Surrogate-model predictions

- bixbyite Y$_2$O$_3$, $\mathrm{Se_{i}}$ diffusion, q=+6: surrogate HSE06 hybrid DFT migration barrier 2.59 eV
- zincblende ZnSe, $\mathrm{Ga_{i}}$ diffusion, q=+3: ML-r2SCAN meta-GGA migration barrier 1.2 eV